Properties predicted by machine learning for possibly hypothetical materials (not simulated directly).

Compound & Space group & Functional & Bulk elastic modulus [GPa] \\
\hline
Rh3S4 & C2/m, no. 12 & ML-DFT (r2SCAN) & 130 \\
Cu4Pt7Ni & P-3m1, no. 164 & ML-DFT (r2SCAN) & 229 \\
Ru4Mn & R-3m, no. 166 & ML-DFT (r2SCAN) & 256 \\
Lu3GaO6 & R-3 & ML-DFT (r2SCAN) & 175 \\
SnRh3Te5 & P2/m, no. 10 & ML-DFT (r2SCAN) & 97 \\
Ir3SnCuZrMg & I4mm, no. 107 & ML-r2SCAN+rVV10 & 190 \\
Mo2LaO7 & I4/mmm, no. 139 & ML-DFT (r2SCAN) & 126 \\
FrAgSn4I2F12 & P-3m1 & ML-DFT (r2SCAN) & 18.2 \\